Machine-learning estimates (not calculations)

At the ML-GW (G0W0 from r2SCAN) level, orthorhombic Na₂Ca₂MgF₈ (sodium calcium magnesium fluoride) (#63) shows a predicted band gap of 11.11 eV.
According to ML-HSE06, cubic CLYC (#225) has a predicted band gap of 6.43 eV.
According to ML-HSE06, tetragonal CoNi₂PdN (cobalt nickel palladium nitride) (#123) has a predicted band gap of 0.00 eV.
According to ML-HSE06, Bi2Ge4Se7 (C2) has a predicted band gap of 0.78 eV.
At the ML-G0W0 with spin-orbit coupling level, tetragonal ordered K₁.₇₅Li₀.₂₅BaSrO₃ (#122) shows a predicted band gap of 4.25 eV.
According to ML-HSE06, orthorhombic Be₂Al₂O₅ (beryllium aluminum oxide) (#20) has a predicted band gap of 7.90 eV.
At the ML-DD-RSH-CAM with spin-orbit coupling level, monoclinic K₂NaRuF₆ (potassium sodium ruthenium fluoride) (#14) shows a predicted band gap of 6.01 eV.
According to ML-HSE06, rhombohedral NiCr₂GeO₆ (#146) has a predicted band gap of 4.39 eV.
At the ML-HSE06 level, orthorhombic Sr₂YMoO₆ (strontium yttrium molybdenum oxide) (#71) shows a predicted band gap of 1.12 eV.
According to ML-DD-r2SCANH with spin-orbit coupling, Ca4Zr3SnSe12 (C2/m) has a predicted band gap of 1.06 eV.
At the ML-HSE06 level, FeGe3S8F48 (C2/m) shows a predicted band gap of 3.45 eV.
According to ML-HSE06, monoclinic Hf₂Ti₃CrS₆ (hafnium titanium chromium sulfide) (#12) has a predicted band gap of 0.00 eV.
According to ML-HSE06, tetragonal AlCrO₄F (#91) has a predicted band gap of 3.80 eV.
According to ML-HSE06, monoclinic Sr₅P₃ (strontium phosphide) (#12) has a predicted band gap of 0.00 eV.
According to ML-HSE06, triclinic Rb₂HfSn₃I₂Br₁₀ (#2) has a predicted band gap of 3.04 eV.
At the ML-HSE06 level, orthorhombic Gd₂(SiN₂)NI (#65) shows a predicted band gap of 2.82 eV.
At the ML-HSE06 level, monoclinic K₄Ga₂O₃(O₂)₂ (#5) shows a predicted band gap of 4.49 eV.
According to ML-HSE06, trigonal CoTa₂Se₄S₂ (#164) has a predicted band gap of 0.00 eV.
At the ML-HSE06 level, tetragonal Fr₃BeH₅ (francium beryllium hydride) (#140) shows a predicted band gap of 3.46 eV.
At the ML-HSE06+D3 level, tetragonal BaCd₂ZnS₄ (barium cadmium zinc sulfide) (#82) shows a predicted band gap of 2.47 eV.
According to ML-DD-r2SCANH, rhombohedral GaSi₂Sb (#160) has a predicted band gap of 0.66 eV.
At the ML-DD-r2SCANH with spin-orbit coupling level, rhombohedral MgTiSi₃O₉ (#148) shows a predicted band gap of 6.69 eV.
According to ML-DD-r2SCANH, monoclinic Sr₁₁Ni₄N₁₀ (strontium nickel nitride) (#12) has a predicted band gap of 1.40 eV.
At the ML-HSE06 level, monoclinic SnIF₃ (#9) shows a predicted band gap of 2.53 eV.